Rough figures, taken from calculations and perturbed at random

formula & symmetry & case & functional & remark & result \\
\hline
monoclinic HfO2 & - & Lu at a site normally held by Hf with a single Zr atom replacing Hf as its nearest neighbour & approximate HSE06 & - & pair binding energy at total charge 0 0.37 eV \\
monoclinic ZrO2 & - & Ge_Zr-Mg_Zr pair & approximate HSE06 & - & pair binding energy (Ge_Zr(-2) + Mg_Zr(-2) → Ge_Zr–Mg_Zr(-4)) -0.48 eV \\
α-quartz SiO2 & P3221 & nearest-neighbor pair of a Mg_Si substitution and a Ge_Si substitution & approximate HSE06 & the host may rearrange around Ge_Si–Mg_Si(+1); the host may rearrange around Mg_Si(+1); a lower state of Mg_Si(+1) may be missing & binding energy (positive if they attract) (Ge_Si(0) + Mg_Si(+1) → Ge_Si–Mg_Si(+1)) 0.37 eV \\
CaF2 & Fm-3m & single F vacancy and a single H interstitial on neighbouring sites & approximate HSE06 & the atom fills the vacancy & binding energy, neutral complex from neutral partners 4.46 eV \\
ZrSiO4 & I41/amd & single La atom replacing Zr adjacent to N on the O sublattice & approximate HSE06 & La_Zr–N_O(+5) may not be converged; the host may rearrange around La_Zr–N_O(+5); N_O(+5) can rearrange into a lower defect; N_O(+5) may not be converged; the host may rearrange around N_O(+5) & binding energy of the pair in charge state +5 0.82 eV \\
β-Ga2O3 & - & N_O-Zn_Ga complex & approximate HSE06 & - & Fermi-level-dependent binding energy at mid-gap -0.13 eV \\
wurtzite AlN & - & one H atom in an interstitial position and the Zr_Al substitutional defect side by side & approximate HSE06 & - & binding energy (positive if they attract) (Zr_Al(0) + H_i(-1) → Zr_Al–H_i(-1)) 1.17 eV \\
bixbyite Sc2O3 & - & substitutional Si on the Sc site and substitutional Si on the Sc site side by side & approximate HSE06 & the host may rearrange around Si_Sc–Si_Sc(+4) & complex binding energy, Si_Sc(+1) + Si_Sc(+1) + 2 h⁺ → Si_Sc–Si_Sc(+4) 0.72 eV \\
diamond cubic Si & Fd-3m & C_Si-C_Si complex & approximate HSE06 & - & binding energy for E_F pinned at the valence band's top -1.31 eV \\
bulk 2H-MoS2 & - & Cl_S-Ti_Mo complex & approximate HSE06 & - & binding energy when E_F lies at the valence band's top 0.68 eV \\
4H-SiC & - & oxygen atom at an interstitial site beside a beryllium atom occupying a silicon site & approximate HSE06 & Be_Si–O_i can rearrange into a lower defect & binding energy for E_F pinned at the conduction band's bottom -0.87 eV \\
zinc-blende GaAs & F-43m & Si_Ga-Si_Ga pair & approximate HSE06 & - & complex binding energy for total charge +2 -0.72 eV \\
zinc-blende InP & - & Se on P's site next to Si on In's site & approximate HSE06 & - & stabilization energy of the pair in Se_P(+1) + Si_In(+1) → Se_P–Si_In(+2) -1.05 eV \\
crystalline InGaZnO4, with Ga and Zn ordered in rows & - & nearest-neighbor pair of W in place of one In atom and Sn replacing an In atom & approximate HSE06 & Sn_In–W_In(+4) may not be converged; W_In(+3) may not be converged & binding energy (positive if they attract) (Sn_In(+1) + W_In(+3) → Sn_In–W_In(+4)) -1.19 eV \\
wurtzite GaN & - & substitutional S on the N sublattice next to interstitial N & approximate HSE06 & - & binding energy (positive if they attract) (Fermi level at the conduction band's bottom) 0.9 eV \\
alpha-Al2O3 & R-3c & first-neighbour pair formed by Zr substituting for Al and the Ca_Al substitutional defect & approximate HSE06 & - & fixed-charge binding energy for Ca_Al(-1) + Zr_Al(+1) → Ca_Al–Zr_Al(0) 0.73 eV \\
anatase TiO2 & - & one Mg atom in place of a host Ti atom and Nb substituting for Ti on neighbouring sites & approximate HSE06 & the host may rearrange around Mg_Ti–Nb_Ti(+2); the host may rearrange around Mg_Ti(+1) & fixed-charge binding energy (q = +2) -0.64 eV \\
germanium & - & complex of an Al_Ge substitution and a Bi atom occupying a Ge site & approximate HSE06 & - & reaction energy gain for Al_Ge(-1) + Bi_Ge(+1) → Al_Ge–Bi_Ge(0) 0.25 eV \\
cuprite Cu2O & - & Mg on the Cu sublattice immediately neighbouring a vacancy on the O sublattice & approximate HSE06 & the host may rearrange around Mg_Cu(-1) & fixed-charge binding energy for Mg_Cu(-1) + v_O(0) → Mg_Cu–v_O(-1) 0.2 eV \\
rutile GeO2 & P42/mnm & N at an O site beside N at an O site & approximate HSE06 & - & fixed-charge binding energy (q = +3) 2.95 eV \\
CuAu-I ordered InGaAs2 & - & S on As's site next to interstitial H, an ordered alloy & approximate HSE06 & - & binding energy (positive if they attract) (between neutral defects) -0.39 eV \\
tetragonal rutile SnO2 & - & Sb on Sn's site next to Ta on Sn's site & approximate HSE06 & - & binding energy with the Fermi level at mid-gap -0.22 eV \\
h-BN & P63/mmc & O_N substitution next to substitutional Si on the B sublattice & approximate HSE06 & - & stabilization energy of the pair in O_N(+1) + Si_B(+1) → O_N–Si_B(+2) -0.84 eV \\
diamond & - & complex of a Ge atom occupying a C site and an O_C substitution & approximate HSE06 & - & pair binding energy at total charge +2 1.43 eV \\